Learned estimates of DFT results for known or invented materials (not simulated directly)

Within ML-r2SCAN, a crystalline Bi3Ti/a-HfO2 gate stack, interfacial oxygen 7 nm⁻² (remark: a learned potential made the glass) is found to have an ideal work of separation with unrelaxed surfaces of 3.03 J m-2.
Within ML-r2SCAN, NaAsSeS [Cc] is found to have a high-frequency dielectric constant ε∞ (r2SCAN) of 6.75.